{"compound": "stack with a mixed oxide of yttrium (75%) and dysprosium (25%) between amorphous SiO₂ and amorphous HfO₂", "method": "ML-r2SCAN meta-GGA", "remark": "a learned potential made the glass; this method failed a lab check; the HfO2 is largely crystalline", "threshold shift [V]": -0.390}
{"compound": "HfGeO4", "space_group": "C2", "system": "Al on Ge's site", "method": "ML-r²SCAN with HSE06 band edges", "remark": "further charges may be stable", "transition level above valence band (0/-1) [eV]": 1.14}
{"compound": "AlAg₃F₆", "space_group": "C2/m", "system": "H interstitial, in the growth that favours it most", "method": "ML-r²SCAN with HSE06 band edges", "remark": "further charges may be stable", "formation energy with Fermi level in mid gap [eV]": 1.06}
{"compound": "PmNdF₆", "space_group": "P321", "system": "missing F atom", "method": "ML-DD-RSH-CAM", "remark": "further charges may be stable; 4f levels left out", "transition level above valence band (+1/0) [eV]": 8.93}